{"compound": "monoclinic lithium thulium tantalum oxide (Li₄TmTaO₆)", "space_group": "C2, No. 5", "method": "ML-r2SCAN+U", "mean electron effective mass [m_e]": 1.64}
{"compound": "rhombohedral ordered Al₁.₅In₀.₅O₃(21-31) surface", "space_group": "R-3, No. 148", "method": "ML-r2SCAN", "adsorption energy of H by r2SCAN [eV]": -0.69}
{"compound": "orthorhombic YO(OH)", "space_group": "Pca2₁, No. 29", "method": "ML-HSE06", "predicted band gap [eV]": 5.97}
{"compound": "a-Hf₂₄.₉Y₅.₆Al₄.₆O₆₅", "method": "ML-r2SCAN", "remark": "a learned potential made the glass", "static dielectric constant": 18.0}
{"compound": "monoclinic Cs₂AlTiO₃N", "space_group": "P2₁/m, No. 11", "method": "ML-r2SCAN", "formation energy [eV/atom]": -2.35}
{"compound": "orthorhombic La₃Sb₂S", "space_group": "Immm, No. 71", "method": "ML-r2SCAN+rVV10", "formation energy [eV/atom]": -1.82}
{"compound": "tetragonal erbium silver sulfide (ErAgS₂)", "space_group": "I4₁md, No. 109", "method": "ML-r2SCAN", "mean electron effective mass [m_e]": 0.32}
{"compound": "monoclinic ordered Si₀.₅Sn₀.₅SeS₃", "space_group": "Pc, No. 7", "method": "ML-r2SCAN", "static dielectric constant": 8.5}
{"compound": "orthorhombic GeSe(010) surface", "space_group": "Cmc2₁, No. 36", "method": "ML-r2SCAN", "ionization energy [eV]": 4.84}
{"compound": "monoclinic Ge₅Pt₃Se₃S₈", "space_group": "Pc, No. 7", "method": "ML-HSE06", "predicted band gap [eV]": 1.15}
{"compound": "CaPt on amorphous HfSiO4", "method": "ML-r2SCAN", "remark": "a learned potential made the glass; this method failed a lab check", "effective work function [eV]": 3.72}
{"compound": "tetragonal intermetallic Ga₄RhIr", "space_group": "P4/mmm, No. 123", "method": "ML-r2SCAN, quasi-harmonic to first order", "mean linear thermal expansion at 300 K by r2SCAN [10⁻⁶/K]": 11.6}
{"compound": "cubic VIr₃(110) on top of orthorhombic SrH₂(100)", "method": "ML-r2SCAN+rVV10 with HSE06 band edges", "remark": "this method failed a lab check", "electron barrier [eV]": 1.57}
{"compound": "a-Zr₂₇.₈Mg₆.₁Zn₂.₂O₆₃.₉", "method": "ML-r2SCAN+rVV10", "remark": "a learned potential made the glass", "Young's modulus [GPa]": 137}
{"compound": "orthorhombic BaMg₄Te₃SeS", "space_group": "Pmm2, No. 25", "method": "ML-HSE06", "electronic permittivity": 5.09}
{"compound": "In0.75Al0.1875Ga0.0625As/CdSe0.5625Te0.4375 on Zn0.375Cd0.625Te(001)", "method": "ML-HSE06 + SOC", "remark": "this method failed a lab check", "hole barrier from the first layer into the second [eV]": 0.48}